According to ML-r²SCAN+rVV10, Bi$_{6}$InSr$_{2}$ in No. 12 has a ρλ product along the best axis of 20.5 ×10⁻¹⁶ Ω m². At the ML-DFT (r2SCAN) level, Al$_{4}$Sn$_{2}$Ag$_{5}$ in No. 12 shows a ρλ product along the best axis of 13.8 ×10⁻¹⁶ Ω m². At the ML-DFT (r2SCAN) level, BiAu$_{4}$La$_{2}$Sb$_{3}$ in No. 166 shows a ρλ product along the best axis of 21.9 ×10⁻¹⁶ Ω m². At the ML-DFT (r2SCAN) level, Mg$_{3}$NiSr$_{2}$ in No. 25 shows a ρλ product along the best axis of 13.5 ×10⁻¹⁶ Ω m². At the ML-DFT (r2SCAN) level, Au$_{9}$Ru$_{2}$Ga$_{4}$Zr$_{3}$ in No. 166 shows a ρλ product along the best axis of 15.9 ×10⁻¹⁶ Ω m². According to ML-DFT (r2SCAN), Ir$_{6}$CaP$_{2}$ in No. 123 has a ρλ product along the best axis of 12.3 ×10⁻¹⁶ Ω m². At the ML-DFT (r2SCAN) level, BiPd$_{4}$P$_{3}$ in No. 44 shows a ρλ product along the best axis of 14.6 ×10⁻¹⁶ Ω m². According to ML-DFT (r2SCAN), Al$_{2}$SrSc$_{9}$ in No. 123 has a ρλ product along the best axis of 26.1 ×10⁻¹⁶ Ω m². According to ML-DFT (r2SCAN), Ir$_{9}$Ni$_{3}$Ga$_{5}$ in No. 146 has a ρλ product along the best axis of 18.7 ×10⁻¹⁶ Ω m². According to ML-DFT (r2SCAN), BiCuFr in No. 129 has a ρλ product along the best axis of 19.6 ×10⁻¹⁶ Ω m². According to ML-DFT (r2SCAN), Rh$_{14}$Sc$_{10}$YCa$_{3}$ in No. 71 has a ρλ product along the best axis of 15.3 ×10⁻¹⁶ Ω m². According to ML-DFT (r2SCAN), PtPd$_{3}$In$_{3}$V$_{9}$Hf$_{8}$ in No. 99 has a ρλ product along the best axis of 19.4 ×10⁻¹⁶ Ω m².